# Values estimated by a neural network (not calculations)

[ML-r²SCAN] CrGa4Ni2Rh in Cmcm: bulk modulus B = 151 GPa
[ML-HSE] C6H7N3O2 in P21/c: static dielectric constant = 4.19
[ML-r²SCAN] Hf2Au2In in P4/mbm: bulk modulus B = 140 GPa
[ML-r²SCAN] CaLaCu in Cmcm: G = 13.4 GPa
[ML-r2SCAN with HSE06's shift] melt-quenched amorphous germanium-selenium-sulfur (11 at.% Ge, 15 at.% Se and 74 at.% S) (remark: a learned potential made the glass; this method failed a lab check): predicted Tauc gap energy E_T = 2.25 eV
[ML-r²SCAN] MnPt2Cu5 in P4/mmm, (103)-oriented surface: surface energy per unit area = 1.74 J m⁻²
[ML-GW (G₀W₀@r2SCAN)] Sr2GeO4 in Pnma: predicted band-gap energy = 6.34 eV
[ML-r2SCAN+rVV10 with HSE06 band edges] C15 ScNi2(100)/orthorhombic SrCO3(100) (remark: this method failed a lab check): n-type Schottky barrier = 1.87 eV
[ML-r²SCAN] crystalline W3AlN4 on amorphous Al2O3 with 4.5 O/nm² between them (remark: a learned potential made the glass): work of adhesion W_ad for rigid separation = 4.02 J m⁻²
[ML-r2SCAN+rVV10] Al2Se3 in Imm2, neutral Al vacancy, Al-rich: formation energy = 3.80 eV
[ML-r²SCAN] Pb8Zr4Ti3SnSe24 in I4mm, (100) surface: surface energy per unit area = 0.28 J m⁻²
[ML-r2SCAN with HSE06's shift] melt-quenched amorphous germanium-tellurium-selenium-sulfur (33 at.% Ge, 23 at.% Te, 28 at.% Se and 16 at.% S) (remark: a learned potential made the glass; this method failed a lab check): predicted Tauc gap energy E_T = 1.03 eV